Ba4Hf3TiO12 in Amm2 by ML-hybrid DFT (HSE06) → ε∞ 4.29
SrI2 in I4/mcm by ML-hybrid DFT (HSE06) → ε∞ 3.99
PbMo3O10 in P21/c by ML-hybrid DFT (HSE06) → ε∞ 4.78
Rb4Mg3NiCl12 in Cm by ML-hybrid DFT (HSE06) → ε∞ 2.71
Rb2PaNp2Se6 in C2/m by ML-HSE06, on the structure from r2SCAN+rVV10 → ε∞ (HSE06) 5.08
Sr2La4Si6As9P3 in P-1 by ML-hybrid DFT (HSE06) → ε∞ 10.2
CaNbO3F in Pnma by ML-hybrid DFT (HSE06) → ε∞ 3.39
CdGaAlSe4 in I-4 by ML-r2SCAN and r2SCAN+rVV10 → ε∞ 6.08
SrThN2 in P63/mmc by ML-DFT (r2SCAN) → high-frequency dielectric constant ε∞ (r2SCAN) 6.95
Ba2LuBiO6 in R-3 by ML-DFT (r2SCAN) → high-frequency dielectric constant ε∞ (r2SCAN) 4.53
BaZr5O11 in P21/c by ML-DFT (r2SCAN) → ε∞ 4.29
KCaBO3 in P213 by ML-DFT (r2SCAN) → ε∞ 2.52
Co2GeO4 in I-42d by ML-r2SCAN+U and HSE06 → ε∞ 3.54
K2FeNpO6 in Fm-3m by ML-hybrid DFT (HSE06) → ε∞ 5.19
Ca8Y4Al4Se5S15 in P21/c by ML-hybrid DFT (HSE06) → ε∞ 5.08
Y4N2O2S in P21 by ML-hybrid DFT (HSE06) → ε∞ 4.92
Sr17SO20 in P21/c by ML-r2SCAN and r2SCAN+rVV10 → ε∞ 3.36
Ba9Hg2Te9 in P4/mmm by ML-hybrid DFT (HSE06) → ε∞ 6.12
Li2RuNbO6 in P-1 by ML-hybrid DFT (HSE06) → ε∞ 6.10
TlBi7C72 in P1 by ML-r2SCANh → ε∞ 7.76
Ag3H20C16ClO8 in P1 by ML-DFT (r2SCAN) → high-frequency dielectric constant ε∞ (r2SCAN) 2.89
C11H17NO9Zn in P-1 by ML-r2SCAN and r2SCAN+rVV10 → ε∞ 2.78
CuMgF4 in Cmmm by ML-hybrid DFT (HSE06) → ε∞ 2.17
BaZn2(BO3)2 in P212121 by ML-hybrid DFT (HSE06) → ε∞ 2.87